compound  symmetry  method  imaginary part of the interband dielectric function at 1.5 eV
Cu6WRh  Amm2  ML-r2SCAN meta-GGA  38
Ca12MgAg5  Immm  ML-r2SCAN meta-GGA  11
CaNi5Ge4  P4/mmm  ML-r2SCAN meta-GGA  18
CuAsTe3  P21/m  ML-r2SCAN+rVV10  23
Mg2Pd2Al  Immm  ML-r2SCAN meta-GGA  8
SrMn4Fe2Pt6  Immm  ML-r2SCAN meta-GGA  30
Sc3Rh8In  R3m  ML-r2SCAN meta-GGA  45
Ti3Nb9Zn13Au39  P-3  ML-r2SCAN meta-GGA  32